Values estimated by a neural network (not first-principles results):

| formula | functional | remark | barrier height for electrons going from the first layer to the second layer [eV] |
|---|---|---|---|
| SrSnO$_3$/KTaO$_3$ interface on KTaO$_3$(001) | an ML model of a dielectric-dependent hybrid with spin–orbit coupling | this method failed a lab check | -0.32 |
| LaGaO3/La0.5Bi0.5Ga0.25Sc0.75O3 on GdScO3(001) | an ML model of a dielectric-dependent hybrid with spin–orbit coupling | this method failed a lab check | -0.88 |
| β-AlIn0.25Ga0.75O3/β-Al0.25In0.5Ga1.25O3 on β-Ga2O3(001) | an ML model of a dielectric-dependent hybrid with spin–orbit coupling | this method failed a lab check | -0.73 |
| SrHfO$_3$/Sr$_{0.5}$Pb$_{0.5}$HfO$_3$ interface on SrTiO$_3$(001) | an ML model of a dielectric-dependent hybrid with spin–orbit coupling | this method failed a lab check | -1.19 |
| CaHf$_{0.25}$Sn$_{0.75}$O$_3$/SrSnO$_3$ interface on PbHfO$_3$(001) | an ML model of a dielectric-dependent hybrid with spin–orbit coupling | this method failed a lab check | -1.13 |
| La$_{0.5}$Y$_{0.5}$ScO$_3$/LaAl$_{0.25}$Sc$_{0.75}$O$_3$ interface on PbHf$_{0.5}$Ge$_{0.5}$O$_3$(001) | an ML model of a dielectric-dependent hybrid with spin–orbit coupling | this method failed a lab check | -0.02 |
| Ba$_{0.5}$Pb$_{0.5}$Zr$_{0.5}$Hf$_{0.5}$O$_3$/SrZrO$_3$ interface on La$_{0.5}$Bi$_{0.5}$Sc$_{0.5}$Lu$_{0.5}$O$_3$(001) | an ML model of a dielectric-dependent hybrid with spin–orbit coupling | this method failed a lab check | 0.82 |
| Na$_{0.5}$Ag$_{0.5}$NbO$_3$/SrZrO$_3$ interface on Sr$_{0.5}$Ca$_{0.5}$ZrO$_3$(001) | an ML model of a dielectric-dependent hybrid with spin–orbit coupling | this method failed a lab check | 2.27 |